Throughout this document, values are a machine-learned model's estimates of what the named functional would produce, not calculations or measurements. Some random noise has been added.

What does surrogate r2SCAN give for the energy of segregation (dopant at the optimal interface site minus dopant in the semiconductor) of B at an interstitial site at the interface that Si(001) forms with Pt5Ga3 (remark: an idealized interface)? -3.1 eV.
With surrogate r2SCAN, the interface segregation energy (lowest-energy interface site minus semiconductor bulk site) for the NbAl3/Si(001) interface with a single Ta interstitial (remark: an idealized interface) is -2.74 eV.
In the case of one Pt atom in an interstitial position at the interface of Si(001) with an overlayer of amorphous ScTaO4 (remark: an idealized interface; a learned potential made the glass), the segregation energy per dopant atom from surrogate r2SCAN is about -0.5 eV.
We report the surrogate r2SCAN minimum segregation energy (interface minus semiconductor interior, at the most favourable site) for the C-on-Si substitution at the interface that Si(001) forms with Ta2AlC (remark: an idealized interface) as -0.8 eV.
The surrogate r2SCAN result for the bulk-to-interface segregation energy of an extra Au atom between lattice sites placed at the Y3Ge5-on-Si(111) interface (remark: an idealized interface) is -0.9 eV.
Surrogate r2SCAN puts the dopant segregation energy for the Ru_i defect where Nb3Ge (A15) meets Si(111) (remark: an idealized interface) at -2.74 eV.
System: an extra H atom between lattice sites at an interface site in the ScGe (CrB type)/Si(110) stack (remark: an idealized interface); functional: surrogate r2SCAN; best-site segregation energy: about -1.3 eV.
According to surrogate r2SCAN, the bulk-to-interface transfer energy (dopant energy at the best interface site minus that in the semiconductor) for interstitial Ti in the interfacial region of PtZn (relaxed from COD 1522602)/Si(001) (remark: an idealized interface) equals -1.6 eV.
